Q: What does ML-r2SCAN+rVV10 give for amorphous Y67Sc16Zr11Hf6 oxynitride with 25% N (remark: a learned potential made the glass)?
A: The formation energy E_f is -3.24 eV per atom.

Task: estimate the ML-r2SCAN+rVV10 result for a SrPd5(10-10)/La2Sn2O7(100) stack (remark: this method failed a lab check).
Answer: ideal work of separation (W_sep) 2.10 J m⁻²

Task: estimate the ML-r2SCAN with HSE06 band edges result for Va_Cu in Rb2CeZr3Cu3O12 (space group Pm-3m) (at the chemical potential limit most favorable to the defect) (remark: further charges may be stable).
Answer: formation energy with the Fermi level at midgap 1.71 eV

Q: What does ML-r2SCAN give for a stack with a mixed oxide of boron (75%) and dysprosium (25%) between amorphous SiO2 and amorphous HfO2 (remark: a learned potential made the glass; this method failed a lab check; the HfO2 is largely crystalline)?
A: The Vth change is -0.230 V.

Task: estimate the ML-r2SCAN+rVV10 result for amorphous BaO-Ta2O5-La2O3 (26.4 mol% Ta2O5 and 16.4 mol% La2O3, balance BaO) (remark: a learned potential made the glass).
Answer: density (d) 6.48 g/cm^3

Task: estimate the ML-r2SCAN result for Zn3InGaTe6 (space group R3m).
Answer: static k value 11.7

Q: What does ML-r2SCAN with HSE06 band edges give for F_i in TlPdF3 (space group Pm-3m) (remark: further charges may be stable)?
A: The E(0/+1) - E_VBM is 0.41 eV.

Task: estimate the ML-r2SCAN result for Ca4Pd (space group Fdd2).
Answer: plasma energy ħω_p 2.73 eV

Task: estimate the ML-HSE06 result for HgGa2SiAs4 (space group I-42m).
Answer: predicted bandgap 0.97 eV

Task: estimate the ML-r2SCAN+rVV10 with HSE06 band edges result for the Fe(110)–Sr-terminated orthorhombic perovskite-type SrHfO3(101) interface.
Answer: n-SBH 1.97 eV

Task: estimate the ML-r2SCAN+rVV10 result for a ScRh3(111)/LaYO3(100) stack (remark: this method failed a lab check).
Answer: ideal work of separation (W_sep) 1.98 J m⁻²

Task: estimate the ML-r2SCAN result for O and Se on each other's sites in Pr2O2Se (space group P-3m1) (charge: 0).
Answer: formation energy of a close antisite pair 3.66 eV

Q: What does ML-r2SCAN give for RhP2 (space group P21/c)?
A: The static k value is 25.3.

Task: estimate the ML-r2SCAN+rVV10 with HSE06 band edges result for R-3m CsICl2(01-12) on Fm-3m SrO(100).
Answer: barrier height for holes going from CsICl2 to SrO -1.71 eV

Q: What does ML-r2SCAN give for the (010) surface of Na7TbSi9Ni9 (space group Pnma)?
A: The work function is 2.88 eV.

Task: estimate the ML-r2SCAN with HSE06 band edges result for V2AlC on 3C-SiC(001) (remark: this method failed a lab check).
Answer: n-SBH 0.30 eV